Ca$_{6}$NiAs$_{2}$ [P-62m, #189] by ML-DFT-r2SCAN -> imaginary part of the dielectric constant due to interband transitions at 1 eV 15